1. Cc Ga2Se3(010) on Pnma CuSbS2(001): ML-r²SCAN+rVV10 with HSE06 band edges valence-band edge of Ga<sub>2</sub>Se<sub>3</sub> above that of CuSbS<sub>2</sub> 0.0 eV
2. WNi<sub>4</sub> on BP(001): ML-r²SCAN with HSE06 band edges (remark: this method failed a lab check) φ<sub>Bn</sub> 1.3 eV
3. crystalline CdMoC2 on amorphous HfO2 with 7 O/nm² between them: ML-r²SCAN (remark: a learned potential made the glass; this method failed a lab check) effective metal work function 4.4 eV
4. a-SbSeS (atomic ratio Sb:Se:S = 58:9:33): ML-r²SCAN+rVV10 (remark: a learned potential made the glass) E-modulus 24 GPa